Estimates from a network trained on simulations for possibly hypothetical materials.

Calculations on I4/mmm Ba2SnO4(001) on Fm-3m Au(100), fit 3 with ML-r²SCAN+rVV10 (remark: this method failed a lab check) yield a work of separation of 0.81 J/m². With ML-r²SCAN+rVV10, we obtain for P-3m1 HfS2(0001) on R3m GeTe(11-20) (remark: this method failed a lab check) a work of separation of 0.25 J/m².